formula; symmetry; case; method; remark; result
ZnCN2 (zinc cyanamide); P42/mmc, No. 131; -; ML-r2SCAN meta-GGA; -; predicted band gap 2.60 eV
PbHfO3/SrTiO3 interface, pseudomorphic on BaZrO3(001); -; -; an ML model of a dielectric-dependent hybrid + SOC; this method failed a lab check; hole barrier from the first layer into the second 0.25 eV
crystalline CrNi on top of HfO2, with 4.5 interfacial O atoms per nm²; -; -; ML-r2SCAN meta-GGA; a learned potential made the glass; unrelaxed work of separation 2.71 J/m²
Mg4Ta7NbN16; Pmc21, No. 26; -; ML-r2SCAN meta-GGA; -; formation energy -1.23 eV/atom
crystalline VN on top of HfO2; -; -; ML-r2SCAN meta-GGA; a learned potential made the glass; unrelaxed work of separation 1.80 J/m²
Y5Bi4Te; Immm, No. 71; -; ML-r2SCAN+rVV10; -; formation energy -1.25 eV/atom
YB2/ZnO(10-10) stack; -; -; ML-r2SCAN meta-GGA; -; interface energy -2.58 J/m²
Au3Zn/GaN(0001) stack; -; -; ML-r2SCAN with HSE06 band edges; this method failed a lab check; electron barrier 0.94 eV
ScHf2O5 (110) surface; Cmc21, No. 36; -; ML-r2SCAN meta-GGA; -; ionization potential 3.32 eV
Nb4SiTe4; Pbam, No. 55; Te diffusion via vacancies, path: the easiest; ML-r2SCAN+rVV10 on a learned potential's paths; -; migration barrier 1.22 eV
amorphous In24.7Al10.2Zr4.3O60.9; -; -; ML-r2SCAN meta-GGA; a learned potential made the glass; static dielectric constant 15.2
Cu2Al2Te3Se; C2, No. 5; point defect Cr_Cu, in the growth regime where the defect forms most readily; ML-r2SCAN+rVV10 with HSE06 band edges; further charges may be stable; formation energy with Fermi level in mid gap 1.34 eV
AgNbO3/NaTaxSb1−xO3 (x = 0.25) interface, pseudomorphic on NaNbO3(001); -; -; an ML model of a dielectric-dependent hybrid + SOC; this method failed a lab check; hole barrier from the first layer into the second 1.70 eV
hexagonal AlB2(10-11)/tetragonal AlGaAs2(112) [zincblende (110)] interface; -; -; ML-r2SCAN+rVV10 with HSE06 band edges; this method failed a lab check; electron barrier 0.82 eV
crystalline Zr3NbC4 on top of HfO2, with 7 interfacial O atoms per nm²; -; -; ML-r2SCAN meta-GGA; "a learned potential made the glass; this method failed a lab check"; effective work function 3.75 eV
Al2S (10-14) surface; R-3m, No. 166; -; ML-r2SCAN+rVV10; -; work function 4.10 eV
Er3Si5/H-terminated diamond(001) stack; -; -; ML-r2SCAN with HSE06 band edges; "this method failed a lab check; 4f levels left out"; electron barrier 4.31 eV
Rb4La3YS8; R-3m; -; ML-r2SCAN+rVV10; -; electron effective mass 0.64 m_e
K4Ti2RhF15 (11-20) surface; P63mc, No. 186; -; ML-r2SCAN meta-GGA; -; surface energy 0.25 J/m2
Au (gold); P63/mmc, No. 194; dilute Cr impurity; ML-r2SCAN meta-GGA; -; heat of solution from its element -0.09 eV
AgZnSi (210) surface; Pnma, No. 62; -; ML-r2SCAN+D4; -; surface energy 0.70 J/m2
amorphous Sr15.2Si15.6Al9.2O60.1; -; -; ML-r2SCAN with HSE06's shift; "a learned potential made the glass; this method failed a lab check"; predicted Tauc gap 5.93 eV
In0.25Ga0.75As0.0625P0.9375/Hg0.3125Mg0.6875S0.9375Te0.0625 interface, pseudomorphic on GaAs(001); -; -; ML-HSE06 + SOC; this method failed a lab check; hole barrier from the first layer into the second 0.86 eV
Bi3SBr7; P3m1, No. 156; -; ML-r2SCAN+D4; -; bulk modulus 13.6 GPa